ML-r2SCAN predicts that Sr9TiSi7Ag3Mo2 [P-6, No. 174] has a plasma energy of 1.42 eV.
ML-r2SCAN predicts that a film of VP4 on GaAs(110) has an interfacial energy σ of 1.10 J m-2.